Machine-learning estimates, not calculations

compound & symmetry & system & method & result \\
\hline
wurtzite GaN & P63mc & Fe on Ga's site next to Mn on Ga's site & surrogate HSE & E_bind for Fe_Ga⁰ + Mn_Ga⁰ → (Fe_Ga-Mn_Ga)⁰ (positive if bound) 0.22 eV \\
indium gallium zinc oxide InGaZnO4 & P2/m & (Al_Zn–Ta_Ga) defect complex, an ordered alloy & ML-estimated HSE & E_bind for neutral pair from neutral constituents (positive if bound) -0.54 eV \\
Si2N2O & Cmc21 & B on Si's site next to In on Si's site & surrogate HSE & E_bind for B_Si⁰ + In_Si⁻ → (B_Si-In_Si)⁻ (positive if bound) 0.66 eV \\
monoclinic ZrO2 & P2_1/c & (Nb_Zr–Nb_Zr) defect complex & ML-HSE & E_bind for Fermi level at the host's own trapped hole's level (positive if bound) -0.08 eV \\
monoclinic HfO2 & P21/c & interstitial H next to interstitial vanadium (V, which isn't a vacancy) & ML-estimated HSE & E_bind for H_i⁻ + vanadium_i⁻ → (H_i-vanadium_i)²⁻ (positive if bound) 0.23 eV \\
diamond cubic Si & Fd-3m & (Bi_Si–Pd_Si) defect complex & estimated HSE & E_bind for Bi_Si⁰ + Pd_Si⁻ → (Bi_Si-Pd_Si)⁻ (positive if bound) 0.79 eV \\
rhombohedral LaAlO3 & R-3c & S on O's site next to a vacancy of Al & ML-predicted HSE & E_bind for S_O⁴⁺ + V_Al³⁻ → (S_O-V_Al)⁺ (positive if bound) 4.75 eV \\
α-Al2O3 & R-3c & Fe on Al's site next to Mg on Al's site & ML-HSE & E_bind for Fe_Al²⁺ + Mg_Al⁰ → (Fe_Al-Mg_Al)²⁺ (positive if bound) 0.43 eV \\
B4 ZnO & - & (Re_Zn–Ni_i) defect complex & surrogate HSE & E_bind for neutral pair from neutral constituents (positive if bound) 0.35 eV \\
ordered Hf0.5Zr0.5O2 & Pc & (Lu_Hf–Y_Zr) defect complex, an ordered alloy & ML-HSE & E_bind for n-type limit, EF = Ec (positive if bound) -0.15 eV \\
cubic Y2O3 & - & (Li_Y–Zn_Y) defect complex & estimated HSE & E_bind for EF = Ev + Eg/2 (positive if bound) -0.21 eV \\
2H-AlN & - & (Sc_Al–Zr_Al) defect complex & surrogate HSE & E_bind for Sc_Al⁰ + Zr_Al⁰ → (Sc_Al-Zr_Al)⁰ (positive if bound) 0.35 eV \\